Surrogate-model predictions

At the surrogate HSE level, a defect pair of an interstitial Be atom and an interstitial vanadium atom in diamond cubic silicon (remark: shallow levels aren't counted) shows a transition level ε(+/0) measured from the VBM of 1.01 eV.
At the surrogate HSE level, an Al–N defect pair (Al_Hf–N_i) in ordered Hf0.5Zr0.5O2 (Pc, monoclinic) (compositionally ordered alloy) (remark: shallow levels aren't counted) shows a transition level ε(2+/+) measured from the VBM of 1.71 eV.
According to ML-predicted HSE, In on Zr's site next to interstitial Cl in monoclinic ZrO2 (P21/c) has a pair binding energy (EF at the CBM, positive if bound) of 0.2 eV.
According to estimated HSE, a Hf–Sn defect pair (Hf_Ga–Sn_Ga) in wurtzite gallium nitride (P6_3mc, hexagonal) (remark: shallow levels aren't counted) has a transition level ε(+/0) measured from the VBM of 3.17 eV.